Estimates, from a fitted model

Columns: ML-estimated Debye temperature Θ_D [K]; ML-estimated melting point [K]
Tm6Cr3Fe4O19: 480 2082
CeMo<sub>2</sub>Al<sub>2</sub>C: 364 1846
BaPtAl<sub>3</sub>: 295 1486
HfTaZr: 163 2058
AlBRu: 602 1886
CuWS<sub>4</sub>: 224 984
Mg<sub>2</sub>ZnAs<sub>2</sub>: 326 1459
Li<sub>2</sub>PbF: 222 869
Rh0.846Al0.054F0.84Se: 241 1182
SrNi2: 250 1239
In<sub>2</sub>Ir<sub>2</sub>O<sub>7</sub>: 403 1699
V<sub>7</sub>Ta<sub>3</sub>: 296 2180
TiIr<sub>2</sub>Si<sub>2</sub>: 325 2005
NbPd<sub>2</sub>As<sub>2</sub>: 250 1358
DySiF: 379 1723
RbBi: 111 823